Surrogate-model predictions

Crystal	Method	Remark	Result
Sb(0001)/Ti-terminated orthorhombic perovskite-type CaTiO₃(010)	ML-r2SCAN+rVV10	this method failed a lab check: a work of adhesion's change between two substrates	separation work 0.36 J m-2
Pnma LaCrO3(001) on Fd-3m La2Zr2O7(110)	ML-r2SCAN+rVV10	-	ideal work of separation (W_sep) 1.18 J m-2